Estimated by a model fitted to DFT

According to ML-estimated r²SCAN+rVV10, the CuSe2(010)/RbAlF4(001) interface (remark: this method failed a lab check: work of separation) has a work of separation of 0.16 J m-2.
According to ML-estimated r²SCAN+rVV10, the AgIn5Se8(001)/CaSe(100) interface has a work of separation of 0.57 J m-2.
At the ML-estimated r²SCAN+rVV10 level, the ThNi2(10-10)/Zr2N2S(0001) interface (remark: this method failed a lab check: work of separation) shows a work of separation of 2.48 J m-2.
According to ML-estimated r²SCAN+rVV10, Na(110) deposited on zircon-structured YVO4(110) (remark: this method failed a lab check: a work of adhesion's change between two substrates) has a work of separation of 0.7 J m-2.
At the ML-estimated r²SCAN+rVV10 level, the CoSn2(110)/PdSb2(100) interface shows a work of separation of 1.59 J m-2.
According to ML-estimated r²SCAN+rVV10, the ZrMo2(111)/Os(10-11) interface has a work of separation of 6.34 J m-2.
According to ML-estimated r²SCAN+rVV10, the Ti2O(10-10)/TbZn(110) interface has a work of separation of 3.18 J m-2.
At the ML-estimated r²SCAN+rVV10 level, the Hf(0001)/Ag2ZnSnS4(001) interface (remark: this method failed a lab check: work of separation) shows a work of separation of 3.17 J m-2.
According to ML-estimated r²SCAN+rVV10, the NbTe2(20-1)/Sr3V2O8(0001) interface (remark: this method failed a lab check: work of separation) has a work of separation of 0.38 J m-2.
At the ML-estimated r²SCAN+rVV10 level, the YCo5(10-10)/Pb(111) interface shows a work of separation of 2.56 J m-2.
According to ML-estimated r²SCAN+rVV10, Ag(111) deposited on rock salt-structured CaO(110) (remark: this method failed a lab check: a work of adhesion's change between two substrates) has a work of separation of 1.21 J m-2.
At the ML-estimated r²SCAN+rVV10 level, the BaMoO3(100)/SnF3(100) interface (remark: this method failed a lab check: work of separation) shows a work of separation of 1.85 J m-2.
At the ML-estimated r²SCAN+rVV10 level, the BaSrTi2O6(100) [perovskite (110)]/C-type Pr2O3(110) interface shows a work of separation of 1.72 J m-2.
At the ML-estimated r²SCAN+rVV10 level, the InN(11-20)/BaMg2P2(10-11) interface shows a work of separation of 1.37 J m-2.
According to ML-estimated r²SCAN+rVV10, the MgO(100)/AgCl(100) interface has a work of separation of 0.5 J m-2.
According to ML-estimated r²SCAN+rVV10, the NiTe2(0001)/LaBi(100) interface has a work of separation of 0.85 J m-2.